Surrogate-model predictions for known or invented materials (not simulated directly).

According to ML-r2SCAN, In2Ga3As3S3 (space group P31m) has an ε_∞ of 8.2.
According to ML-r2SCAN, cubic PtAsP (space group P2_13, no. 198) has an ε_∞ of 20.7.
At the ML-r2SCAN level, rhombohedral Na4CrRh3S8 (space group R-3m, no. 166) shows an ε_∞ of 8.3.
According to ML-r2SCAN, rhombohedral CdHfO3 (space group R3c, no. 161) has an ε_∞ of 4.58.